Task: estimate the ML-r²SCAN result for the (101) surface of ScRuGa in Imma.
Answer: work function Φ 3.35 eV

Q: What does ML-RPBE give for Co2Cd(100) surface in I4_1/amd, no. 141?
A: The work function Φ is 3.98 eV.

Task: estimate the ML-r²SCAN result for the (210) surface of MgRhIrAl in F-43m.
Answer: work function Φ 4.16 eV

Task: estimate the ML-r²SCAN result for ScTi2Ir3(001) surface in P4/mmm, no. 123.
Answer: work function Φ 2.52 eV

Task: estimate the ML-r2SCAN+rVV10 result for Sr5Ga3(001) surface in I4/mcm, no. 140.
Answer: work function Φ 3.05 eV

Task: estimate the ML-r2SCAN+rVV10 result for B2 ScP(100) surface.
Answer: work function Φ 4.85 eV

Task: estimate the ML-r²SCAN result for La3Sc2Sn3N(11-1) surface in C2/m, no. 12.
Answer: work function Φ 3.03 eV

Task: estimate the ML-r²SCAN result for BaRu4Ti12(310) surface in Im-3, no. 204.
Answer: work function Φ 3.22 eV

Task: estimate the ML-r2SCAN+rVV10 result for CaCdSb2(105) surface in I4/mmm, no. 139.
Answer: work function Φ 3.93 eV

Task: estimate the ML-r²SCAN result for Cr3Mn(104) surface in P4/nmm, no. 129.
Answer: work function Φ 4.60 eV

Q: What does ML-r²SCAN give for MnIrPd(113) surface in P4/nmm, no. 129?
A: The work function Φ is 4.78 eV.

Q: What does ML-r2SCAN+rVV10 give for the (0001) surface of Zr4GeTe5 in R-3m?
A: The work function Φ is 5.15 eV.